Surrogate-model predictions

crystal; symmetry; case; method; remark; result
zinc-blende GaAs; F-43m; Ga occupying one As site with a single C interstitial as its nearest neighbour; ML-predicted HSE06; shallow levels aren't counted; E(+2/+1) − E_VBM 0.07 eV
cubic diamond (C); -; Cl_i-F_i pair; ML-HSE06; shallow levels aren't counted; transition level for 0/-1 relative to the VBM 4.14 eV
HfZrO4; Pc; complex of substitutional indium on the hafnium sublattice and tungsten substituting for hafnium, an ordered alloy; estimated HSE06; shallow levels aren't counted; -1/-2 ionization level above the VBM 4.86 eV
beta-Si3N4; P63/m; nearest-neighbour configuration of one La atom in place of a host Si atom and the Mn-on-Si substitution; surrogate HSE06; shallow levels aren't counted; ε(+1/0) above the valence band maximum 0.78 eV
bixbyite In2O3; -; S substituting for O in the first coordination shell of Zn substituting for In; estimated HSE06; shallow levels aren't counted; thermodynamic charge transition level (+3/+1) from the valence band 1.42 eV
4H-SiC; P63mc; substitutional Si on the C site adjacent to an interstitial Cr atom; ML-predicted HSE06; shallow levels aren't counted; ε(+3/+2) above the valence band maximum 0.15 eV
bulk hexagonal BN; -; Ga_B-P_B pair; ML-estimated HSE06; shallow levels aren't counted; transition level for -1/-2 relative to the VBM 5.21 eV
2H-WSe2; -; nearest-neighbor pair of magnesium substituting for tungsten and an Al_W substitution; ML-predicted HSE06; shallow levels aren't counted; thermodynamic charge transition level (0/-1) from the valence band 0.36 eV
polar orthorhombic HfO2; -; C in place of one O atom next to S at an O site; ML-estimated HSE06; shallow levels aren't counted; ε(+1/0) referenced to the valence band edge 3.12 eV
alpha-Al2O3; -; nearest-neighbor pair of a C interstitial and a Be atom occupying an Al site; surrogate HSE06; shallow levels aren't counted; transition level for -2/-3 relative to the VBM 6.04 eV
alpha-quartz SiO2; -; single F atom replacing O and a single Na interstitial on neighbouring sites; surrogate HSE06; shallow levels aren't counted; thermodynamic 0/-2 level above the valence band 7.59 eV
quartz-type GeO2; -; C on O's site next to P on Ge's site; estimated HSE06; shallow levels aren't counted; transition level above valence band (+3/+1) 1.53 eV
hafnon (HfSiO4); -; Si occupying one O site and an extra Cu atom between lattice sites side by side; surrogate HSE06; shallow levels aren't counted; thermodynamic 0/-1 level above the valence band 3.76 eV
w-AlN; -; nearest-neighbour pair of one Sn atom in place of a host Al atom and the Mn-on-Al substitution; ML-predicted HSE06; shallow levels aren't counted; +1/0 charge-state transition energy above the VBM 1.78 eV
sinoite (Si2N2O); -; Ga substituting for N beside substitutional As on the Si sublattice; ML-predicted HSE06; shallow levels aren't counted; transition level above valence band (+3/+2) 0.01 eV
diamond cubic Si; Fd-3m; interstitial Cl next to interstitial vanadium (V, which isn't a vacancy); surrogate HSE06; shallow levels aren't counted; transition level ε(+/2+) measured from the VBM 0.43 eV
monoclinic ZrO2; P21/c; Al on Zr's site next to C on Zr's site; ML-HSE06; shallow levels aren't counted; transition level above valence band (0/-1) 1.17 eV
anatase TiO2; -; nearest-neighbour pair of an interstitial Cu atom and a single B atom replacing Ti; estimated HSE06; shallow levels aren't counted; location of ε(+1/0) above the valence band edge 2.41 eV
zinc-blende ZnS; -; Ge on Zn's site next to P on S's site; ML-predicted HSE06; shallow levels aren't counted; +1/-1 charge-state transition energy above the VBM 2.34 eV
tetragonal SrTiO3; -; Ca_Ti substitution paired with Lu in place of one Ti atom; ML-HSE06; shallow levels aren't counted; thermodynamic charge transition level (0/-1) from the valence band 0.49 eV
3C-GaP; -; P on Ga's site next to Y on Ga's site; estimated HSE06; shallow levels aren't counted; transition level for 0/-2 relative to the VBM 2.12 eV
monoclinic Ga2O3; -; first-neighbour pair formed by substitutional Zn on the Ga site and the C_Ga substitutional defect; estimated HSE06; shallow levels aren't counted; transition level above valence band (+1/0) 1.08 eV
wurtzite ZnO; -; 1NN complex of an interstitial Cu atom with a single Ta atom replacing Zn; ML-estimated HSE06; shallow levels aren't counted; +3/+2 level, VBM-referenced 1.67 eV
Cu2O; Pn-3m; H interstitial beside a Cr interstitial; ML-HSE06; shallow levels aren't counted; position of the +1/0 level above the VBM 1.62 eV